Surrogate-model predictions for possibly hypothetical materials (not first-principles results).

ML-HSE06 + SOC gives a Ge/AlₓGa₁₋ₓAs (x = 0.5625) heterostructure on a (001) Si₀.₂₅Ge₀.₇₅ substrate (remark: this method failed a lab check) a conduction band offset (Al₀.₅₆₂₅Ga₀.₄₃₇₅As relative to Ge) of 0.17 eV.

ML-HSE06 + SOC gives an AlₓGa₁₋ₓAs (x = 0.375)/In₀.₈₁₂₅Ga₀.₁₈₇₅As₀.₁₈₇₅P₀.₈₁₂₅ heterostructure on a (110) GaAs substrate (remark: this method failed a lab check) a conduction band offset (In₀.₈₁₂₅Ga₀.₁₈₇₅As₀.₁₈₇₅P₀.₈₁₂₅ relative to Al₀.₃₇₅Ga₀.₆₂₅As) of -0.42 eV.

ML-HSE06 + SOC gives an In₀.₇₅Al₀.₁₂₅Ga₀.₁₂₅P/InAs₁₋ₓPₓ (x = 0.6875) heterostructure on a (001) InP substrate (remark: this method failed a lab check) a conduction band offset (InAs₀.₃₁₂₅P₀.₆₈₇₅ relative to In₀.₇₅Al₀.₁₂₅Ga₀.₁₂₅P) of -0.33 eV.

ML-HSE06 + SOC gives a Si/Si₁₋ₓGeₓ (x = 0.125) heterostructure on a (001) Si₀.₉₃₇₅Sn₀.₀₆₂₅ substrate (remark: this method failed a lab check) a conduction band offset (Si₀.₈₇₅Ge₀.₁₂₅ relative to Si) of 0.10 eV.

ML-HSE06 + SOC predicts that an In₀.₁₂₅Ga₀.₈₇₅As₀.₀₆₂₅P₀.₉₃₇₅/Al₀.₈₇₅Ga₀.₁₂₅As₀.₆₂₅P₀.₃₇₅ heterostructure on a (001) GaAs₀.₈₇₅P₀.₁₂₅ substrate (remark: this method failed a lab check) has a conduction band offset (Al₀.₈₇₅Ga₀.₁₂₅As₀.₆₂₅P₀.₃₇₅ relative to In₀.₁₂₅Ga₀.₈₇₅As₀.₀₆₂₅P₀.₉₃₇₅) of -0.19 eV.

ML-HSE06 + SOC predicts that an AlAs₁₋ₓPₓ (x = 0.6875)/AlₓGa₁₋ₓP (x = 0.25) heterostructure on a (001) GaAs substrate (remark: this method failed a lab check) has a conduction band offset (Al₀.₂₅Ga₀.₇₅P relative to AlAs₀.₃₁₂₅P₀.₆₈₇₅) of 0.18 eV.

ML-HSE06 + SOC predicts that GaP0.4375Sb0.5625/Al0.875Ga0.125As on GaAs(001) (remark: this method failed a lab check) has a conduction band offset (Al₀.₈₇₅Ga₀.₁₂₅As relative to GaP₀.₄₃₇₅Sb₀.₅₆₂₅) of -0.18 eV.

ML-HSE06 + SOC predicts that an InₓGa₁₋ₓAs (x = 0.625)/GaSb heterostructure on a (001) In₀.₂₅Al₀.₇₅As substrate (remark: this method failed a lab check) has a conduction band offset (GaSb relative to In₀.₆₂₅Ga₀.₃₇₅As) of 0.83 eV.

ML-HSE06 + SOC gives a ZnₓCd₁₋ₓSe (x = 0.4375)/Cd₀.₅₆₂₅Mg₀.₄₃₇₅S₀.₉₃₇₅Te₀.₀₆₂₅ heterostructure on a (001) InP substrate (remark: this method failed a lab check) a conduction band offset (Cd₀.₅₆₂₅Mg₀.₄₃₇₅S₀.₉₃₇₅Te₀.₀₆₂₅ relative to Zn₀.₄₃₇₅Cd₀.₅₆₂₅Se) of 0.33 eV.

ML-HSE06 + SOC predicts that an In₀.₁₈₇₅Al₀.₁₂₅Ga₀.₆₈₇₅As₀.₇₅P₀.₂₅/GaP₁₋ₓSbₓ (x = 0.3125) heterostructure on a (001) GaAs substrate (remark: this method failed a lab check) has a conduction band offset (GaP₀.₆₈₇₅Sb₀.₃₁₂₅ relative to In₀.₁₈₇₅Al₀.₁₂₅Ga₀.₆₈₇₅As₀.₇₅P₀.₂₅) of 0.25 eV.

ML-HSE06 + SOC gives a GaSb/HgS heterostructure on a (110) InP substrate (remark: this method failed a lab check) a conduction band offset (HgS relative to GaSb) of -1.16 eV.

ML-HSE06 + SOC gives an InₓGa₁₋ₓAs (x = 0.9375)/GaAs₁₋ₓSbₓ (x = 0.875) heterostructure on a (001) InP substrate (remark: this method failed a lab check) a conduction band offset (GaAs₀.₁₂₅Sb₀.₈₇₅ relative to In₀.₉₃₇₅Ga₀.₀₆₂₅As) of 0.94 eV.

ML-HSE06 + SOC predicts that an In₀.₈₁₂₅Al₀.₁₂₅Ga₀.₀₆₂₅As/Al₀.₉₃₇₅Ga₀.₀₆₂₅As₀.₃₁₂₅Sb₀.₆₈₇₅ heterostructure on a (110) InP substrate (remark: this method failed a lab check) has a conduction band offset (Al₀.₉₃₇₅Ga₀.₀₆₂₅As₀.₃₁₂₅Sb₀.₆₈₇₅ relative to In₀.₈₁₂₅Al₀.₁₂₅Ga₀.₀₆₂₅As) of 0.73 eV.

ML-HSE06 + SOC gives GaSb/Hg0.1875Zn0.5625Cd0.125Mg0.125Se on In0.875Al0.125As(001) (remark: this method failed a lab check) a conduction band offset (Hg₀.₁₈₇₅Zn₀.₅₆₂₅Cd₀.₁₂₅Mg₀.₁₂₅Se relative to GaSb) of -0.58 eV.

ML-HSE06 + SOC gives Si0.125Ge0.875/Ge0.96875Sn0.03125 on Si(001) (remark: this method failed a lab check) a conduction band offset (Ge₀.₉₆₈₇₅Sn₀.₀₃₁₂₅ relative to Si₀.₁₂₅Ge₀.₈₇₅) of 0.02 eV.

ML-HSE06 + SOC predicts that a Zn₀.₈₇₅Cd₀.₁₂₅Se₀.₁₈₇₅Te₀.₈₁₂₅/GaAs₁₋ₓSbₓ (x = 0.9375) heterostructure on a (001) InP substrate (remark: this method failed a lab check) has a conduction band offset (GaAs₀.₀₆₂₅Sb₀.₉₃₇₅ relative to Zn₀.₈₇₅Cd₀.₁₂₅Se₀.₁₈₇₅Te₀.₈₁₂₅) of -0.22 eV.

ML-HSE06 + SOC gives a Si₀.₇₁₈₇₅Ge₀.₂₁₈₇₅Sn₀.₀₆₂₅/Si₀.₅Ge₀.₃₇₅Sn₀.₁₂₅ heterostructure on a (110) Ge substrate (remark: this method failed a lab check) a conduction band offset (Si₀.₅Ge₀.₃₇₅Sn₀.₁₂₅ relative to Si₀.₇₁₈₇₅Ge₀.₂₁₈₇₅Sn₀.₀₆₂₅) of 0.10 eV.

ML-HSE06 + SOC gives In0.6875Ga0.3125As/InAs on GaAs0.1875Sb0.8125(001) (remark: this method failed a lab check) a conduction band offset (InAs relative to In₀.₆₈₇₅Ga₀.₃₁₂₅As) of -0.03 eV.

ML-HSE06 + SOC predicts that an InₓGa₁₋ₓP (x = 0.4375)/AlAs₁₋ₓPₓ (x = 0.6875) heterostructure on a (110) GaP₀.₈₇₅Sb₀.₁₂₅ substrate (remark: this method failed a lab check) has a conduction band offset (AlAs₀.₃₁₂₅P₀.₆₈₇₅ relative to In₀.₄₃₇₅Ga₀.₅₆₂₅P) of -0.30 eV.

ML-HSE06 + SOC predicts that In0.0625Ga0.9375Sb/In0.0625Al0.9375Sb on In0.25Al0.75Sb(001) (remark: this method failed a lab check) has a conduction band offset (In₀.₀₆₂₅Al₀.₉₃₇₅Sb relative to In₀.₀₆₂₅Ga₀.₉₃₇₅Sb) of 0.71 eV.

ML-HSE06 + SOC gives an InₓGa₁₋ₓAs (x = 0.1875)/InₓGa₁₋ₓAs (x = 0.375) heterostructure on a (110) InP substrate (remark: this method failed a lab check) a conduction band offset (In₀.₃₇₅Ga₀.₆₂₅As relative to In₀.₁₈₇₅Ga₀.₈₁₂₅As) of 0.00 eV.

ML-HSE06 + SOC predicts that an Al₀.₄₃₇₅Ga₀.₅₆₂₅P₀.₆₈₇₅Sb₀.₃₁₂₅/GaAs₁₋ₓPₓ (x = 0.125) heterostructure on a (001) GaAs substrate (remark: this method failed a lab check) has a conduction band offset (GaAs₀.₈₇₅P₀.₁₂₅ relative to Al₀.₄₃₇₅Ga₀.₅₆₂₅P₀.₆₈₇₅Sb₀.₃₁₂₅) of -0.13 eV.

ML-HSE06 + SOC predicts that In0.125Al0.75Ga0.125As/In0.375Al0.625As0.4375Sb0.5625 on InP(001) (remark: this method failed a lab check) has a conduction band offset (In₀.₃₇₅Al₀.₆₂₅As₀.₄₃₇₅Sb₀.₅₆₂₅ relative to In₀.₁₂₅Al₀.₇₅Ga₀.₁₂₅As) of 0.21 eV.

ML-HSE06 + SOC predicts that a ZnO/In₀.₂₅Al₀.₁₂₅Ga₀.₆₂₅N heterostructure on a (0001) AlN substrate (remark: this method failed a lab check) has a conduction band offset (In₀.₂₅Al₀.₁₂₅Ga₀.₆₂₅N relative to ZnO) of -0.17 eV.

ML-HSE06 + SOC predicts that an In₀.₃₇₅Al₀.₂₅Ga₀.₃₇₅P/Ge heterostructure on a (001) GaAs substrate (remark: this method failed a lab check) has a conduction band offset (Ge relative to In₀.₃₇₅Al₀.₂₅Ga₀.₃₇₅P) of -0.21 eV.

ML-HSE06 + SOC gives a GaAs₁₋ₓSbₓ (x = 0.5)/Zn₀.₁₂₅Cd₀.₈₇₅S₀.₆₂₅Se₀.₃₇₅ heterostructure on a (110) InP substrate (remark: this method failed a lab check) a conduction band offset (Zn₀.₁₂₅Cd₀.₈₇₅S₀.₆₂₅Se₀.₃₇₅ relative to GaAs₀.₅Sb₀.₅) of -0.43 eV.

ML-HSE06 + SOC predicts that a HgₓMg₁₋ₓTe (x = 0.1875)/Zn₀.₁₂₅Cd₀.₁₂₅Mg₀.₇₅Te heterostructure on a (001) Hg₀.₃₇₅Cd₀.₆₂₅Te substrate (remark: this method failed a lab check) has a conduction band offset (Zn₀.₁₂₅Cd₀.₁₂₅Mg₀.₇₅Te relative to Hg₀.₁₈₇₅Mg₀.₈₁₂₅Te) of 0.35 eV.

ML-HSE06 + SOC predicts that In0.875Ga0.125As0.8125P0.1875/Al0.75Ga0.25As0.875Sb0.125 on InP(001) (remark: this method failed a lab check) has a conduction band offset (Al₀.₇₅Ga₀.₂₅As₀.₈₇₅Sb₀.₁₂₅ relative to In₀.₈₇₅Ga₀.₁₂₅As₀.₈₁₂₅P₀.₁₈₇₅) of 0.83 eV.

ML-HSE06 + SOC gives an InₓAl₁₋ₓAs (x = 0.625)/Hg₀.₃₁₂₅Zn₀.₅₆₂₅Cd₀.₁₂₅S₀.₁₂₅Se₀.₈₇₅ heterostructure on a (001) GaAs substrate (remark: this method failed a lab check) a conduction band offset (Hg₀.₃₁₂₅Zn₀.₅₆₂₅Cd₀.₁₂₅S₀.₁₂₅Se₀.₈₇₅ relative to In₀.₆₂₅Al₀.₃₇₅As) of -0.57 eV.

ML-HSE06 + SOC gives an In₀.₁₂₅Ga₀.₈₇₅As₀.₁₈₇₅Sb₀.₈₁₂₅/InₓAl₁₋ₓSb (x = 0.0625) heterostructure on a (110) GaSb substrate (remark: this method failed a lab check) a conduction band offset (In₀.₀₆₂₅Al₀.₉₃₇₅Sb relative to In₀.₁₂₅Ga₀.₈₇₅As₀.₁₈₇₅Sb₀.₈₁₂₅) of 0.72 eV.

ML-HSE06 + SOC gives Al0.125Ga0.875As0.75P0.25/ZnSe on GaAs(001) (remark: this method failed a lab check) a conduction band offset (ZnSe relative to Al₀.₁₂₅Ga₀.₈₇₅As₀.₇₅P₀.₂₅) of -0.12 eV.

ML-HSE06 + SOC gives an In₀.₇₅Ga₀.₂₅As₀.₄₃₇₅P₀.₅₆₂₅/In₀.₂₅Al₀.₆₂₅Ga₀.₁₂₅As heterostructure on a (001) InP substrate (remark: this method failed a lab check) a conduction band offset (In₀.₂₅Al₀.₆₂₅Ga₀.₁₂₅As relative to In₀.₇₅Ga₀.₂₅As₀.₄₃₇₅P₀.₅₆₂₅) of 0.57 eV.